Task: estimate the ML-G0W0 with spin-orbit coupling result for Cu2GeI4 (P-3m1, trigonal).
Answer: estimated electronic band gap 2.14 eV

Task: estimate the ML-r²SCAN result for a dilute solid solution of cobalt in Al (P63/mmc, hexagonal).
Answer: E_sol relative to the pure solute element -0.62 eV

Task: estimate the ML-r²SCAN result for a neutral vacancy on the Pr sublattice in Pr2Pd2Ag (P4/mbm, tetragonal) (Pr-rich).
Answer: formation energy E_f 2.96 eV

Q: What does ML-r2SCANh give for RaPo (P42/mmc)?
A: The enthalpy of formation is -1.74 eV per atom.

Task: estimate the ML-r2SCAN, without spin-orbit coupling, over all directions result for ZnAl2SiN4 (Cmc21, orthorhombic).
Answer: electron effective mass 0.34 m_0

Q: What does ML-r2SCAN with HSE06 band edges give for an O self-interstitial in LiDyP4O12 (C2/c, monoclinic) (in the growth that favours it most) (remark: further charges may be stable)?
A: The ΔH_f (E_F = E_VBM + E_g/2) is 2.26 eV.

Q: What does ML-r²SCAN give for Si4Ni4AgPIr4 (P-3, trigonal)?
A: The compression modulus is 216 GPa.

Task: estimate the ML-r²SCAN result for α-ZrW2O8.
Answer: estimated electronic band gap 4.30 eV

Q: What does ML-r2SCAN+rVV10 with HSE06 band edges give for CuPd(110) deposited on InTaO4(010)?
A: The Schottky barrier Φ_n is 2.20 eV.

Q: What does ML-r²SCAN give for the (0001) BaZr2Mo10C9 surface (P3, trigonal)?
A: The specific surface energy is 0.80 J/m^2.

Task: estimate the ML-r2SCAN+rVV10 result for Tl2AsSe5 (Cm).
Answer: enthalpy of formation -0.19 eV per atom

Q: What does ML-RPBE give for the (010) surface of Cu2SnTeSe2 (Imm2)?
A: The DFT-RPBE adsorption energy E_ads of H is 0.60 eV.